Predictions of a model fitted to DFT for possibly hypothetical materials.

1. C₁₀H₁₄MgN₄S₄ (P1̄): ML-r²SCAN+rVV10 CBM effective mass 4.6 m₀
2. Be1 Cs1 F6 Y1 (P4/mcc): ML-r²SCAN CBM effective mass 0.62 m₀
3. Mo1 Na1 O7 P2 (P2₁/c): ML-r²SCAN+U CBM effective mass 4.2 m₀
4. Ca3 Cl3 Sb1 (Pm3̄m): ML-r²SCAN+rVV10 CBM effective mass 0.61 m₀